## CuBiF₃ [No. 14]
ML-r2SCAN results
mh* (DOS): 9.2 mₑ